Machine-learning estimates, not calculations

estimated r2SCAN+rVV10 predicts that Cu2MgSiS4(010) on a cubic CdSe(110) substrate has a work of separation per unit area of 0.55 J/m^2.
estimated r2SCAN+rVV10 predicts that TiGa3(101) on a Sr2ZnN2(001) substrate (remark: this method failed a lab check: work of separation) has a work of separation per unit area of 1.03 J/m^2.
estimated r2SCAN+rVV10 predicts that LaRh2(111) on a trigonal SiO2(01-11) substrate (remark: this method failed a lab check: work of separation) has a work of separation per unit area of 2.24 J/m^2.
estimated r2SCAN+rVV10 predicts that the Ta(110)/LaB6(111) (calcium hexaboride type) interface (remark: this method has passed no lab check, and failed one on pairs that react) has an interface separation energy of 3.81 J/m^2.
estimated r2SCAN+rVV10 predicts that Ca(111) on a WSe2(0001) substrate (remark: this method failed a lab check: work of separation) has a work of separation per unit area of 1.01 J/m^2.
estimated r2SCAN+rVV10 predicts that P21/m ZrS3(001) on Imma Zn2SnO4(010) [spinel (110)] has a work of separation per unit area of 0.4 J/m^2.
estimated r2SCAN+rVV10 predicts that P63/mmc Ru(10-10) on I41/a SrZnF4(101) (remark: this method failed a lab check: work of separation) has a work of separation per unit area of 1.29 J/m^2.
estimated r2SCAN+rVV10 gives the Cd(0001)/TiO2(110) (brookite structure) interface (remark: this method failed a lab check: a work of adhesion's change between two substrates) an interface separation energy of 0.55 J/m^2.